We used a machine-learned model to estimate what the named method would give for every value below; these are not calculations or measurements. Some random noise has been added.

System: the interface between Ir(111) and TaN(001) (rock salt type) containing boron impurities at 2.1e14 cm⁻² (remark: this method has passed no lab check, and failed one on pairs that react); functional: ML-predicted r2SCAN+rVV10; relaxed work of separation (cost per unit area of detaching the film, with the impurity on the more favourable face): 4.3 J/m^2.
Evaluating the relaxed film-substrate work of separation for the RuAl(110)/CrB-type NbB(111) interface with boron at a dose of 1.3e15 cm^-2 (remark: not checked against measurements) with ML-predicted DFT (r2SCAN) gives 3.87 J/m^2.
What does ML-predicted DFT (r2SCAN) give for the relaxed work of adhesion of the Cr(110)/Fe2P-type Pd2Si(11-21) interface after the addition of 0.81 ML of carbon (remark: not checked against measurements)? about 1.59 J/m^2.
ML-predicted hybrid DFT (HSE06) puts the E_bind for neutral defects (positive = bound) for a native Zn interstitial adjacent to a H atom occupying a Te lattice site in ZnTe at 2.16 eV.
When the Lu5Si3 (relaxed from COD 7222809)/Si(001) heterointerface hosting one nitrogen atom in place of a host Si atom (remark: an idealized interface) is treated with ML-predicted DFT (r2SCAN), the segregation energy (negative when the best interface site is more stable than a site inside the semiconductor) is about -3.6 eV.
The binding energy of the complex (neutral defects, positive means attraction) that ML-predicted hybrid DFT (HSE06) assigns to the Ag$_\text{Sc}$–Pt$_\text{Sc}$ pair in cubic scandium(III) oxide (Ia-3, cubic) is 0.7 eV.
Note that the ML-predicted hybrid DFT (HSE06) binding energy (separated minus paired, all defects neutral) for substitutional carbon on the S site next to a single hafnium adatom in 1L WS2 is about 3.0 eV.
ML-predicted DFT (r2SCAN) puts the minimum segregation energy (interface minus semiconductor interior, at the most favourable site) for substitutional antimony at the boundary between SiGe(001) and a film of Pd (remark: an idealized interface) at about -1.0 eV.
For the separation energy per unit area (after relaxation, impurity kept on the side that minimizes the energy) for a layer of Fe(110) on a substrate of MnP-type NiGe(210) with 11.0 carbon atoms per square nanometre sandwiched between them (remark: not checked against measurements), the ML-predicted DFT (r2SCAN) value is 1.6 J/m^2.
Entry for the Al(111)/Ti-terminated aluminium diboride-type TiB2(0001) junction incorporating 9.0 oxygen atoms per square nanometre (remark: not checked against measurements): ML-predicted DFT (r2SCAN) work of separation = about 1.7 J/m^2.
The binding energy Eb (neutral pair from neutral constituents, positive if bound) for the C_i–Li_i pair in tetragonal germanium dioxide, according to ML-predicted hybrid DFT (HSE06), is 1.4 eV.
For a gallium–nickel defect pair (GaSi–NiSi) in zinc-blende Si₀.₅Ge₀.₅ (No. 216, ordered alloy structure), the complex binding energy (neutral defects, > 0 is attractive) expected from ML-predicted hybrid DFT (HSE06) is about 0.4 eV.
Density functional theory with ML-predicted DFT (r2SCAN) puts the segregation energy for sulfur on the Si sublattice at the SiGe(001) face beneath a layer of a-ScTaO4 (remark: an idealized interface; a learned potential made the glass) at -2.2 eV.
In the case of interstitial hydrogen at the interface between Ni2Ge (Co2Si type) and Ge(110) (remark: an idealized interface), the interfacial dopant segregation energy from ML-predicted DFT (r2SCAN) is -1.26 eV.
Density functional theory with ML-predicted DFT (r2SCAN) puts the relaxed work of separation for the interface between Pb(111) and B-terminated aluminium diboride-type VB2(0001) containing nitrogen at a coverage of 1.43 ML (remark: not checked against measurements) at 0.1 J/m^2.
For CoAl(110) in contact with TiSi2(001) (C54 type) across an interface containing hydrogen at a coverage of 0.36 ML (remark: not checked against measurements), we find the ML-predicted DFT (r2SCAN) relaxed interfacial work of separation to be about 2.2 J/m^2.
